# Properties predicted by machine learning (not first-principles results)

We ran ML-DFT-r2SCAN on Sc4MnAlFe4 [Cmc2_1, No. 36] and found that its plasma frequency is 1.80 eV.
When Sc2MnCo3Si8 [P6_3mc, No. 186] is calculated with ML-DFT-r2SCAN, the plasma frequency is 1.87 eV.
We ran ML-DFT-r2SCAN on BaFeCu11 [C2/m, No. 12] and found that its plasma frequency is 3.18 eV.
We ran ML-DFT-r2SCAN on Fe2Ni3Rh4 [C2/m, No. 12] and found that its plasma frequency is 4.08 eV.
When Ca2LaAg6 [P6/mmm] is calculated with ML-DFT-r2SCAN, the plasma frequency is 4.61 eV.
When MgPt5P [P4/mmm, No. 123] is calculated with ML-DFT-r2SCAN, the plasma frequency is 4.45 eV.
We ran ML-DFT-r2SCAN on Ca2Pt6Si [C2/m, No. 12] and found that its plasma frequency is 3.87 eV.
When RhV2O8 [C2/m, No. 12] is calculated with ML-DFT-r2SCAN, the plasma frequency is 1.08 eV.